Output of a DFT surrogate for real and hypothetical materials (not simulated directly)

[ML-r²SCAN] rhombohedral ScAuSe₂ in R-3m: high-frequency dielectric constant = 7.86
[ML-HSE] monoclinic CuCl₂ in C2/m: high-frequency dielectric constant = 3.77
[ML-r²SCAN] RbCuO in Cmcm: clamped-ion permittivity ε∞ computed with the r2SCAN functional = 3.63
[ML-HSE] Ba2SrWO6 in R-3: high-frequency dielectric constant = 3.89
[ML-r²SCAN and r²SCAN+rVV10] monoclinic GeSiSe₄ in Pc: high-frequency dielectric constant = 6.21
[ML-r²SCAN] monoclinic MgNbZn₂GaO₇ in C2/m: high-frequency dielectric constant = 4.16
[ML-r²SCAN] CaGe(PO4)2 in C2/m: clamped-ion permittivity ε∞ computed with the r2SCAN functional = 2.87
[ML-r²SCAN] trigonal BaInReO₆ in P-31c: high-frequency dielectric constant = 4.39
[ML-HSE] monoclinic CaFe₃O(PO₄)₃ in P2₁/m: high-frequency dielectric constant = 3.35
[ML-r²SCAN] trigonal Ag₄(SeO₄)Te in P-3: clamped-ion permittivity ε∞ computed with the r2SCAN functional = 7.34
[ML-r²SCAN] PrLuSc2O6 in P21/m: clamped-ion permittivity ε∞ computed with the r2SCAN functional = 4.50
[ML-r²SCAN] NaInS2 in I-42d: clamped-ion permittivity ε∞ computed with the r2SCAN functional = 4.17
[ML-HSE06, on the structure from r²SCAN] orthorhombic Ba₉Na₂Er₁₂CdO₂₉ in Aea2: optical dielectric constant ε∞ calculated with HSE06 = 3.68
[ML-HSE] LiCa4Os2H13 in Cm: high-frequency dielectric constant = 4.20
[ML-HSE] monoclinic Sr₃Zr₂HfO₉ in C2/m: high-frequency dielectric constant = 3.93
[ML-r²SCANh] Na2Nb4O11 in C2/c: high-frequency dielectric constant = 4.70
[ML-HSE] Li3CuTe2 in P-4m2: high-frequency dielectric constant = 6.02
[ML-r²SCAN+U and HSE06] monoclinic SrCaTi₂F₁₂ in P2₁/c: high-frequency dielectric constant = 2.26
[ML-HSE06, on the structure from r²SCAN] tetragonal LaCrBi₂Sb₂O₉ in I-4: optical dielectric constant ε∞ calculated with HSE06 = 5.41
[ML-HSE] BaAl4Ta2O12 in I4/m: high-frequency dielectric constant = 3.52
[ML-r²SCANh] trigonal CsAc(SeO₄)₂ in P-3: high-frequency dielectric constant = 2.50
[ML-r²SCAN] Ba12CrGe4O20 in P-4: clamped-ion permittivity ε∞ computed with the r2SCAN functional = 3.94
[ML-r²SCAN] cubic KSrGeTaO₆ in F-43m: clamped-ion permittivity ε∞ computed with the r2SCAN functional = 4.30
[ML-r²SCAN] OsN3Cl2 in P-1: clamped-ion permittivity ε∞ computed with the r2SCAN functional = 3.98
[ML-r²SCAN and r²SCAN+rVV10] Cu2HgSiTe3S in Cm: high-frequency dielectric constant = 12.2
[ML-r²SCAN] monoclinic WAs₂O₇ in P2₁: high-frequency dielectric constant = 3.66
[ML-r²SCAN+U+rVV10 and HSE06] monoclinic C₄H₆MnO₆ in P2₁/c: high-frequency dielectric constant = 2.46
[ML-r²SCAN] trigonal Hf₂ZrSe₆ in P-31m: clamped-ion permittivity ε∞ computed with the r2SCAN functional = 9.9
[ML-r²SCAN] Na2In2Te3S in C2: high-frequency dielectric constant = 5.60
[ML-r²SCAN] monoclinic CsCu₂F₇ in C2/c: high-frequency dielectric constant = 3.45
[ML-HSEsol] MgSe in P63/mmc: high-frequency dielectric constant = 5.76
[ML-HSE] LuAgTiO4 in P4/nmm: high-frequency dielectric constant = 4.67